| Compound | Space group | Functional | Result |
|---|---|---|---|
| CaCoF6 | R-3 | ML-r2SCAN+U and HSE06 | static relative permittivity 5.57 |
| Y4GaNiGeSe7 | Pmn21 | ML-r2SCAN+rVV10 | shear elastic modulus 37.4 GPa |